Approximate values: calculated results with some random noise added.

The (0/−) defect level above the top of the valence band for a substitutional S impurity complexed with H at an interstitial site in C (Fd-3m), according to approximate DFT-HSE06, is about 5.0 eV.
Approximate DFT-HSE06 predicts the pairing energy (> 0 is attractive) for neutral defects for Li replacing Al complexed with Zn replacing Al in AlN to be about 0.1 eV.
At the approximate HSE06 + spin-orbit coupling level, the valence band discontinuity ΔEv (positive if higher in AlAs) for AlAs/In0.6875Al0.3125P on GaAs(110) is about 0.1 eV.
With approximate DFT-r2SCAN, the energy to transfer the dopant from the In0.5Al0.5As interior to the interface for S in place of As at the interface of In0.5Al0.5As on In0.5Ga0.5As(001) (0.72×10¹⁴ per cm²) is about -0.05 eV.
As for Zr replacing La complexed with an O-site vacancy in hexagonal La2O3 (P-3m1) (remark: a level of Zr_La(0) may be missing), the pairing energy (> 0 is attractive) for neutral defects with approximate DFT-HSE06 comes out at 0.40 eV.
The approximate DFT-HSE06 data give the ΔE_seg (bulk Ge → interface) for Se in place of Ge or Si at the interface of Si0.5Ge0.5 on Ge(001) (1.55×10¹⁴ per cm²) (remark: the alloy is an ordered stand-in) as about -0.22 eV.
In this work, the p-type barrier height for a film of hexagonal NiSb (10-11) on cubic BaZrO3 (100) (remark: this method failed a lab check: a barrier's change between two metals on one substrate) at the approximate r2SCAN+rVV10 with HSE06 band edges level is 2.77 eV.
We report the approximate DFT-r2SCAN relative energy when substituting for Si in the bulk-like region of Si (main interface site = 0) for Al substituting for Ge or Si at the Si/Si0.75Ge0.25(001) interface (areal density 1.66 × 10¹⁴ cm⁻²) (remark: the alloy is an ordered stand-in) as 0.16 eV.
If approximate DFT-HSE06 is used for N replacing P complexed with Te replacing P in GaP (remark: the host may rearrange around N_P–Te_P(-1)), the resulting metastable (0/−) defect level below the bottom of the conduction band is 0.5 eV.
With exchange and correlation described by approximate HSE06 (Ansatz, on a learned potential's structure, coarse mesh), the GB segregation energy E_seg per defect for a Σ9(114) grain boundary in W with B in hole 1 is about -4.1 eV.
